Machine-learning estimates, not calculations

[surrogate HSE06] zinc monoxide (ZnO), antimony-rhenium pair (SbZn–ReZn) (remark: shallow levels aren't counted): trap level Et − Ev (4+/3+) = 0.97 eV
[surrogate HSE06] HfO2 (Pca21), Fe on Hf's site next to Y on Hf's site: association energy (isolated defects minus complex) for Fe_Hf⁻ + Y_Hf⁻ -> (Fe_Hf–Y_Hf)²⁻ = -0.07 eV
[ML-HSE06] rutile (titanium(IV) oxide), hydrogen-lutetium pair (Hᵢ–Lu_Ti) (remark: shallow levels aren't counted): trap level Et − Ev (0/-) = 3.16 eV
[ML-estimated HSE06] sapphire (aluminum(III) oxide), potassium-titanium pair (Kᵢ–Ti_Al): association energy (isolated defects minus complex) for Ti_Al⁻ + Kᵢ⁺ -> (Ti_Al–Kᵢ)⁰ = 0.94 eV
[ML-estimated HSE06] gallium mononitride (GaN), sodium-hafnium pair (NaGa–HfGa): association energy (isolated defects minus complex) for Hf_Ga⁺ + Na_Ga⁻ -> (Hf_Ga–Na_Ga)⁰ = 0.72 eV
[ML-HSE06] baddeleyite (zirconium(IV) oxide), chlorine-carbon pair (ClO–CZr) (remark: shallow levels aren't counted): trap level Et − Ev (3-/4-) = 5.09 eV
[surrogate HSE06] rutile germanium(IV) oxide, interstitial indium (Inᵢ) diffusion, q = +1: migration barrier = 0.95 eV
[surrogate HSE06] 2H-moly disulfide (P6₃/mmc), sodium-vacancy pair (Naᵢ–Va_Mo) (remark: shallow levels aren't counted): trap level Et − Ev (-/2-) = 0.86 eV
[estimated HSE06] aluminium nitride (AlN), manganese-carbon pair (Mnᵢ–Cᵢ): association energy (isolated defects minus complex) for Cᵢ²⁻ + Mnᵢ⁰ -> (Cᵢ–Mnᵢ)²⁻ = 1.21 eV
[surrogate HSE06] ordered Hf₀.₅Zr₀.₅O₂ (Pc), scandium-phosphorus pair (ScHf–PO), ordered mixed crystal (remark: shallow levels aren't counted): trap level Et − Ev (6+/4+) = 1.53 eV
[ML-estimated HSE06] h-boron nitride (P6₃/mmc), silicon-germanium pair (SiB–GeB): association energy (isolated defects minus complex) for Ge_B⁰ + Si_B⁰ -> (Ge_B–Si_B)⁰ = 1.41 eV
[ML-HSE06] 3C-carborundum (F4̄3m), manganese-boron pair (Mnᵢ–B_Si) (remark: shallow levels aren't counted): trap level Et − Ev (+/0) = 1.61 eV